Surrogate-model predictions

orthorhombic PtGe(001)/CsCl-type HoHg(110) interface
functional: ML-r2SCAN+rVV10
interfacial work of separation: 2.49 J m⁻²

Os(0001)/Ta-terminated Ta₂B(001) stack
functional: ML-r2SCAN+rVV10
remark: this method has passed no lab check, and failed one on pairs that react
interfacial work of separation: 6.03 J m⁻²

fcc Pd(110)/rhombohedral BiFeO₃(112̄0) interface
functional: ML-r2SCAN+rVV10
remark: this method failed a lab check: work of separation
interfacial work of separation: 1.98 J m⁻²

Pna21 BiInO3(100) on I4/mcm TlInTe2(110)
functional: ML-r2SCAN+rVV10
interfacial work of separation: 0.85 J m⁻²

zinc-blende ZnTe(111)A/trigonal SrMg₂As₂(0001) interface
functional: ML-r2SCAN+rVV10
interfacial work of separation: 0.69 J m⁻²

monoclinic Gd₃BiO₃(100)/cubic GaAs(100) interface
functional: ML-r2SCAN+rVV10
interfacial work of separation: 1.08 J m⁻²

α-GaGeTe(0001)/cubic GaAs(111)A interface
functional: ML-r2SCAN+rVV10
interfacial work of separation: 0.37 J m⁻²

fcc Co(110)/tetragonal Ta₂Ni(110) interface
functional: ML-r2SCAN+rVV10
interfacial work of separation: 5.24 J m⁻²

orthorhombic NiGe(001)/tetragonal ZrSiS(001) interface
functional: ML-r2SCAN+rVV10
interfacial work of separation: 0.94 J m⁻²

cubic HoTl(100)/half-Heusler LiAlSi(100) interface
functional: ML-r2SCAN+rVV10
remark: this method failed a lab check: work of separation
interfacial work of separation: 2.56 J m⁻²

wurtzite-derived Mg₂PN₃(100)/rhombohedral ZnPtF₆(011̄2) interface
functional: ML-r2SCAN+rVV10
interfacial work of separation: 1.32 J m⁻²

P6/mmm LaCu2(0001) on P42/mnm TaO2(100)
functional: ML-r2SCAN+rVV10
interfacial work of separation: 1.47 J m⁻²

cubic ScPt₃(100)/cubic Ir(110) interface
functional: ML-r2SCAN+rVV10
interfacial work of separation: 4.7 J m⁻²

hexagonal Ni₃N(0001)/orthorhombic BaH₂(001) interface
functional: ML-r2SCAN+rVV10
remark: this method failed a lab check: work of separation
interfacial work of separation: 1.66 J m⁻²

cubic Nb₃Sn(100)/monoclinic NbTe₂(201̄) interface
functional: ML-r2SCAN+rVV10
interfacial work of separation: 1.87 J m⁻²

hexagonal Ti₂GaC(0001)/cubic SrTiO₃(100) interface
functional: ML-r2SCAN+rVV10
remark: this method failed a lab check: work of separation
interfacial work of separation: 3.28 J m⁻²

Pm-3n V3Sb(110) on Pa-3 MgTe2(100)
functional: ML-r2SCAN+rVV10
remark: this method failed a lab check: work of separation
interfacial work of separation: 3.05 J m⁻²

P6222 NbSi2(0001) on P3121 AlPO4(0001)
functional: ML-r2SCAN+rVV10
remark: this method failed a lab check: work of separation
interfacial work of separation: 1.72 J m⁻²

L12 ScRh₃(111)/β′-TaRu(110) interface
functional: ML-r2SCAN+rVV10
interfacial work of separation: 5.05 J m⁻²

orthorhombic LaGaO₃(110)/orthorhombic PdF₄(010) interface
functional: ML-r2SCAN+rVV10
interfacial work of separation: 2.31 J m⁻²

tetragonal CoSn₂(100)/α-Ta(111) interface
functional: ML-r2SCAN+rVV10
interfacial work of separation: 3.67 J m⁻²

L21 Co₂FeAl(111)/orthorhombic CaAg(010) interface
functional: ML-r2SCAN+rVV10
interfacial work of separation: 2.34 J m⁻²

Ce(001) on ZrO2(210) (polar orthorhombic hafnia structure)
functional: ML-r2SCAN+rVV10
remark: this method failed a lab check: a work of adhesion's change between two substrates
interfacial work of separation: 1.95 J m⁻²

V(110) on Y2SiO5(001) (X2 oxyorthosilicate structure)
functional: ML-r2SCAN+rVV10
remark: this method failed a lab check: a work of adhesion's change between two substrates
interfacial work of separation: 1.54 J m⁻²

kagome CoSn(101̄0)/cubic ScPt(110) interface
functional: ML-r2SCAN+rVV10
interfacial work of separation: 2.58 J m⁻²

tetragonal TiAl₃(101)/half-Heusler TmNiSb(110) interface
functional: ML-r2SCAN+rVV10
remark: this method failed a lab check: work of separation
interfacial work of separation: 2.53 J m⁻²

cubic Cs₂TeBr₆(100)/PbFCl-type NdOCl(001) interface
functional: ML-r2SCAN+rVV10
interfacial work of separation: 0.21 J m⁻²

Pm-3m LiTl(100) on I4/mmm Ba2SnO4(001)
functional: ML-r2SCAN+rVV10
remark: this method failed a lab check: work of separation
interfacial work of separation: 0.99 J m⁻²

fcc Co(111)/tetragonal TiAl(110) interface
functional: ML-r2SCAN+rVV10
interfacial work of separation: 4.08 J m⁻²

Pm-3m BaNbO3(100) on P-6m2 WN(10-10)
functional: ML-r2SCAN+rVV10
interfacial work of separation: 2.42 J m⁻²

fcc Pb(110)/hexagonal Zn(0001) interface
functional: ML-r2SCAN+rVV10
interfacial work of separation: 0.94 J m⁻²

rhombohedral Pt₂Te₃(0001)/rhombohedral RbTmO₂(0001) interface
functional: ML-r2SCAN+rVV10
remark: this method failed a lab check: work of separation
interfacial work of separation: 0.29 J m⁻²